Neural-network predictions for real and hypothetical materials (not calculations):

According to ML-DFT-r2SCAN, O10 Pb3 Ru3 (space group #141) has a heat of formation of -1.2 eV per atom.
At the ML-DFT-r2SCAN level, an amorphous SiO2/HfO2 stack with an oxide layer whose cations are 75% gadolinium and 25% calcium (remark: a learned potential made the glass; this method failed a lab check; the HfO2 is largely crystalline) shows a gate threshold voltage shift of -0.59 V.
At the ML-DFT-r2SCAN level, C5 Hf1 Sc4 (space group #12) shows a compression modulus of 170 GPa.
According to ML-DFT-r2SCAN, Ag1 Cs1 I2 (space group #63) has a high-frequency relative permittivity of 3.8.
According to ML-DFT-r2SCAN, NaNiRhF6 (space group P-31c) has a me* of 23 m_e.
According to ML-r2SCAN+rVV10 with HSE06 band edges, KZnF3 (100) with a MoB (001) overlayer (remark: this method failed a lab check) has an n-type Schottky barrier of 2.6 eV.
At the ML-DFT-r2SCAN level, Cu1 Hf1 Mn1 S4 (space group #99) (remark: without LO-TO splitting) shows a highest Γ-point phonon frequency of 369 1/cm.
According to ML-r2SCAN with HSE06's shift, amorphous Si8Te92 (at.%) (remark: a learned potential made the glass; this method failed a lab check) has a predicted Tauc-plot optical bandgap of 0.6 eV.
At the ML-DFT-r2SCAN level, N3 Ta2 Th3 Zr4 (100) (space group #141) shows a surface formation energy of 1.6 J m⁻².
According to ML-r2SCAN with hybrid band edges, a-Hf0.7Ta0.3O1.56N0.39/4H-SiC (remark: a learned potential made the glass; this method failed a lab check) has a conduction band offset (Hf0.7Ta0.3O1.56N0.39 minus 4H-SiC) of 0.1 eV.
According to ML-DFT-r2SCAN, Al2 Sc1 Sn1 (110) (space group #139) has a vacuum work function of 4.0 eV.
At the ML model of a dielectric-dependent hybrid + SOC level, the NaSbO3/BaZrO3 interface on LaAlO3(001) (remark: this method failed a lab check) shows a valence band offset Ev(NaSbO3) − Ev(BaZrO3) of -0.8 eV.
At the ML-DFT-HSE06 level, Ba3 Hf2 N6 Sr2 (space group #150) shows a high-frequency relative permittivity of 5.5.
At the ML-r2SCAN+rVV10 level, Bi2 Sr1 Zn1 (space group #139) shows a compression modulus of 39 GPa.
According to ML-r2SCAN+U, Ca2TbMoO6 (space group P-3m1) has a me* of 1.7 m_e.
According to ML-DFT-r2SCAN, crystalline Pt3V on top of a-HfO2, with 7 O/nm² at the interface (remark: a learned potential made the glass; this method failed a lab check) has a WF_eff of 5.9 eV.
According to ML-DFT-r2SCAN, O7 Sr3 Zr2 (010) (space group #42) (from the bulk band edges) has an IP of 4.5 eV.
At the ML-r2SCAN+rVV10 level, amorphous (In2O3)0.205(ZnO)0.349(SnO2)0.265(GeO2)0.181 (remark: a learned potential made the glass) shows a Young's modulus (Y) of 103 GPa.
At the ML-DFT-r2SCAN level, Cr1 Hf2 Ir1 (space group #225) shows a predicted band gap of 0.0 eV.
According to ML-DFT-r2SCAN, the Mo(Rh) alloy at 850 K has a Gibbs energy of GB segregation of -1.2 eV.
According to ML-r2SCAN with HSE06 band edges, VP on CdZnTe2(110) (remark: this method failed a lab check) has an n-type Schottky barrier of 0.7 eV.
At the ML-r2SCAN with hybrid band edges level, a-Al0.7Ga0.3O1.5/GaN (remark: a learned potential made the glass; this method failed a lab check) shows a conduction band offset (Al0.7Ga0.3O1.5 minus GaN) of 1.7 eV.
At the ML-r2SCAN+rVV10 level, amorphous (SnO2)0.595(HfO2)0.259(In2O3)0.081(ZnO)0.065 (remark: a learned potential made the glass) shows a formation energy per atom (E_form) of -2.2 eV per atom.
At the ML-DFT-r2SCAN level, crystalline ZrReN2 on amorphous HfSiO4 (remark: a learned potential made the glass; this method failed a lab check) shows a WF_eff of 4.6 eV.